Estimated by a model fitted to DFT

According to ML-predicted r2SCAN+rVV10, TiC(100) on KSmS<sub>2</sub>(10-14) (remark: this method failed a lab check: work of separation) has a work of separation per unit area of 0.66 J/m². According to ML-predicted r2SCAN+rVV10, HfGeO<sub>4</sub>(112) on MnTe(10-10) has a work of separation per unit area of 0.5 J/m². According to ML-predicted r2SCAN+rVV10, ZrB<sub>2</sub>(0001) on SrMoO<sub>4</sub>(001) (remark: this method failed a lab check: work of separation) has a work of separation per unit area of 2.16 J/m². At the ML-predicted r2SCAN+rVV10 level, Ni(001) on CoSi(001) (FeSi structure) (remark: this method has passed no lab check, and failed one on pairs that react) shows an interface separation energy of 4.12 J/m². At the ML-predicted r2SCAN+rVV10 level, Fm-3m TiN(100) on P4/nmm AcOCl(001) (remark: this method failed a lab check: work of separation) shows a work of separation per unit area of 0.46 J/m². At the ML-predicted r2SCAN+rVV10 level, I4/mcm Ta2B(001) on C2/m CuAl(001) shows a work of separation per unit area of 3.91 J/m². According to ML-predicted r2SCAN+rVV10, WB(001) on Ti<sub>3</sub>SiC<sub>2</sub>(10-12) has a work of separation per unit area of 4.2 J/m². According to ML-predicted r2SCAN+rVV10, Nb<sub>4</sub>AlC<sub>3</sub>(0001) on Nb<sub>6</sub>C<sub>5</sub>(11-1) has a work of separation per unit area of 3.94 J/m². At the ML-predicted r2SCAN+rVV10 level, Immm CsS(101) on I41/amd TiO2(101) shows a work of separation per unit area of 0.57 J/m². At the ML-predicted r2SCAN+rVV10 level, P-3m1 PtSe2(0001) on Pmn21 Cu2CdSiS4(010) (remark: this method failed a lab check: work of separation) shows a work of separation per unit area of 0.41 J/m². At the ML-predicted r2SCAN+rVV10 level, Pnnm Zr2Se(010) on P42/nmc ZrO2(101) (remark: this method failed a lab check: work of separation) shows a work of separation per unit area of 1.77 J/m². At the ML-predicted r2SCAN+rVV10 level, a Re(0001) coating on TiAl-terminated antiperovskite-type Ti<sub>3</sub>AlC(001) (remark: this method has passed no lab check, and failed one on pairs that react) shows an interface separation energy of 4.02 J/m². At the ML-predicted r2SCAN+rVV10 level, Mo<sub>2</sub>C(101) on YPO<sub>4</sub>(100) (remark: this method failed a lab check: work of separation) shows a work of separation per unit area of 1.32 J/m². At the ML-predicted r2SCAN+rVV10 level, Fd-3m YIr2(100) on R-3c LaCuO3(11-20) shows a work of separation per unit area of 3.75 J/m². At the ML-predicted r2SCAN+rVV10 level, YbHg(111) on LaRh<sub>2</sub>(111) shows a work of separation per unit area of 2.47 J/m². At the ML-predicted r2SCAN+rVV10 level, Ag(111) on TiC(110) (rock salt structure) (remark: this method has passed no lab check, and failed one on pairs that react) shows an interface separation energy of 2.46 J/m². According to ML-predicted r2SCAN+rVV10, Ni<sub>3</sub>S<sub>2</sub>(10-11) on TiPtGe(110) (remark: this method failed a lab check: work of separation) has a work of separation per unit area of 2.16 J/m². According to ML-predicted r2SCAN+rVV10, Cu<sub>2</sub>CdSnS<sub>4</sub>(001) on MgAl<sub>2</sub>Se<sub>4</sub>(0001) has a work of separation per unit area of 0.23 J/m². At the ML-predicted r2SCAN+rVV10 level, Be(0001) on K(111) shows a work of separation per unit area of 1.18 J/m². At the ML-predicted r2SCAN+rVV10 level, Pt<sub>3</sub>Si(10-1) on Hf<sub>5</sub>Ge<sub>3</sub>(10-10) shows a work of separation per unit area of 4.9 J/m². At the ML-predicted r2SCAN+rVV10 level, RuS<sub>2</sub>(100) on BaO(100) shows a work of separation per unit area of 0.66 J/m². At the ML-predicted r2SCAN+rVV10 level, R-3m Sb(01-15) on I4/mcm KInTe2(100) (remark: this method failed a lab check: work of separation) shows a work of separation per unit area of 0.22 J/m². At the ML-predicted r2SCAN+rVV10 level, P-31c Ti3O(10-10) on I4/m Nb5Se4(100) shows a work of separation per unit area of 2.06 J/m². At the ML-predicted r2SCAN+rVV10 level, Fm-3m CoSi2(111) on P63mc ZnS(10-10) [4H polytype] (remark: this method failed a lab check: work of separation) shows a work of separation per unit area of 1.13 J/m². At the ML-predicted r2SCAN+rVV10 level, Pt<sub>2</sub>B(0001) on Cu<sub>3</sub>Al(001) shows a work of separation per unit area of 3.79 J/m². According to ML-predicted r2SCAN+rVV10, PrH<sub>2</sub>(111) on RbO(011) (remark: this method failed a lab check: work of separation) has a work of separation per unit area of 0.2 J/m². According to ML-predicted r2SCAN+rVV10, YSi(111) on NaBr(110) (remark: this method failed a lab check: work of separation) has a work of separation per unit area of 0.54 J/m². At the ML-predicted r2SCAN+rVV10 level, V(110) on SrNiF<sub>6</sub>(10-10) (remark: this method failed a lab check: work of separation) shows a work of separation per unit area of 5.08 J/m². At the ML-predicted r2SCAN+rVV10 level, Hf<sub>3</sub>Te<sub>2</sub>(001) on SrTiO<sub>3</sub>(100) (remark: this method failed a lab check: work of separation) shows a work of separation per unit area of 0.43 J/m². According to ML-predicted r2SCAN+rVV10, ScSi(010) on Nb<sub>3</sub>Au(111) has a work of separation per unit area of 2.96 J/m². According to ML-predicted r2SCAN+rVV10, Pm-3m ErMg(111) on Pbcm PbO(100) (remark: this method failed a lab check: work of separation) has a work of separation per unit area of 1.4 J/m². At the ML-predicted r2SCAN+rVV10 level, a CuAu(101) coating on scheelite-type LiYF<sub>4</sub>(101) (remark: this method failed a lab check: a work of adhesion's change between two substrates) shows an interface separation energy of 0.49 J/m².